Estimates for ideal, clean interfaces

Crystal, Functional, Remark, Ideal work of separation [J/m2]
Fm3̄m ScS (100)/R3̄m Bi₂Te₃ (0001) junction, estimated r2SCAN+rVV10, this method failed a lab check: work of separation, 0.7
Cmcm TaB (010)/Fm3̄m TaC (100) junction, estimated r2SCAN+rVV10, -, 6.1
Cmce CoGe₂ (201)/P6/mmm YGa₂ (101̄1) junction, estimated r2SCAN+rVV10, -, 2.1
P6₃/m Nb₃S₄ (101̄0)/I4₁/amd WB (001) junction, estimated r2SCAN+rVV10, -, 2.1